Neural-network predictions for materials that may not exist (not calculations).

the O-terminated diamond (110)–TiAl interface was studied in ML-r²SCAN, where its interface energy per unit area equals -4.61 J/m².
ScPt on Ge(001) was studied in ML-r²SCAN, where its interface energy per unit area equals 0.52 J/m².
the Ga$_{2}$AsSb (110)–NiB interface was studied in ML-r²SCAN, where its interface energy per unit area equals 0.71 J/m².
the InAs (110)–Pd$_{3}$P interface was studied in ML-r²SCAN, where its interface energy per unit area equals 0.48 J/m².
Within ML-r²SCAN, the AlN (10-10)–ErPt$_{3}$ interface is found to have an interface energy per unit area of 1.79 J/m².
Within ML-r²SCAN, the 6H-SiC (0001)–Mo$_{3}$Ga interface is found to have an interface energy per unit area of 2.21 J/m².
the GaN (0001)–Nb$_{3}$Ga interface was studied in ML-r²SCAN, where its interface energy per unit area equals 0.64 J/m².
Within ML-r²SCAN, the ZnSe (001)–YGa interface is found to have an interface energy per unit area of -1.40 J/m².
Within ML-r²SCAN, the Ge (111)–TiNi$_{2}$Ga interface is found to have an interface energy per unit area of 0.49 J/m².
Within ML-r²SCAN, the Ge (110)–MgEr interface is found to have an interface energy per unit area of -1.75 J/m².
IrGe on 6H-SiC(000-1) was studied in ML-r²SCAN, where its interface energy per unit area equals 1.23 J/m².
Within ML-r²SCAN, PdIn on AlGaN2(000-1) is found to have an interface energy per unit area of 2.07 J/m².
the 3C-SiC (001)–ScIr interface was studied in ML-r²SCAN, where its interface energy per unit area equals 1.33 J/m².
ZrN on ZnSe(001) was studied in ML-r²SCAN, where its interface energy per unit area equals 0.77 J/m².
Within ML-r²SCAN, the GaN (0001)–VIr$_{3}$ interface is found to have an interface energy per unit area of 1.91 J/m².
the Si (001)–ScPd$_{3}$ interface, with interfacial In was studied in ML-r²SCAN, where its interface energy per unit area equals 0.21 J/m².
Within ML-r²SCAN, the F-terminated diamond (001)–Pt$_{3}$In interface is found to have an interface energy per unit area of -2.85 J/m².
the In$_{2}$AsP (001)–YZn$_{3}$ interface was studied in ML-r²SCAN, where its interface energy per unit area equals -0.29 J/m².
the BeTe (001)–RuO$_{2}$ interface was studied in ML-r²SCAN, where its interface energy per unit area equals -3.36 J/m².
the α-Ga$_{2}$O$_{3}$ (0001)–La$_{4}$Rh$_{3}$ interface was studied in ML-r²SCAN, where its interface energy per unit area equals -3.42 J/m².
the GaN (0001)–Ti$_{3}$Rh$_{5}$ interface was studied in ML-r²SCAN, where its interface energy per unit area equals 1.68 J/m².
the Si (001)–RhTe$_{2}$ interface was studied in ML-r²SCAN, where its interface energy per unit area equals 0.53 J/m².
Within ML-r²SCAN, the Ge (110)–AgZn interface is found to have an interface energy per unit area of 0.78 J/m².
the F-terminated diamond (111)–ScNi interface was studied in ML-r²SCAN, where its interface energy per unit area equals -5.10 J/m².